Machine-learning estimates, not calculations

Q: What does estimated HSE06 give for a nearest-neighbor pair of a germanium atom occupying an aluminum site and carbon substituting for aluminum in wurtzite AlN?
A: The binding energy (attraction positive) for C_Al(0) + Ge_Al(+1) → C_Al–Ge_Al(+1) is 0.48 eV.

Q: What does ML-predicted HSE06 give for a complex of an extra, interstitial C atom and an extra, interstitial Cu atom in quartz (SiO2) [P3221]?
A: The binding energy (attraction positive) for C_i(0) + Cu_i(+1) → C_i–Cu_i(+1) is 0.93 eV.

Task: estimate the estimated HSE06 result for the first-neighbour pair formed by Ni at an interstitial site and Ca substituting for Hf in monoclinic HfO2 [P21/c].
Answer: E_B (neutral) 4.64 eV

Task: estimate the surrogate HSE06 result for a complex of a single Se atom replacing Ge and the S_Ge substitutional defect at nearest-neighbour separation in diamond-cubic Ge [Fd-3m] (remark: shallow levels aren't counted).
Answer: transition level above valence band (+2/0) 0.66 eV

Q: What does ML-predicted HSE06 give for one Ni atom in an interstitial position in the first coordination shell of Mn at an interstitial site in diamond cubic Si [Fd-3m] (remark: shallow levels aren't counted)?
A: The +2/+1 thermodynamic level (from VBM) is 0.3 eV.

Q: What does ML-predicted HSE06 give for the Ga_Zn-Se_O complex in wurtzite ZnO?
A: The pair binding energy (Ga_Zn(+1) + Se_O(0) → Ga_Zn–Se_O(+1)) is -0.05 eV.

Task: estimate the ML-predicted HSE06 result for substitutional sodium on the boron sublattice next to a vacant nitrogen site in hexagonal BN.
Answer: neutral-state association energy 6.66 eV

Task: estimate the ML-estimated HSE06 result for lanthanum replacing a hafnium atom beside carbon in place of one zirconium atom in Hf0.5Zr0.5O2 in hafnia's polar orthorhombic form, with Hf and Zr in alternate (001) planes.
Answer: binding energy (positive if they attract) (C_Zr(0) + La_Hf(-1) → C_Zr–La_Hf(-1)) 0.94 eV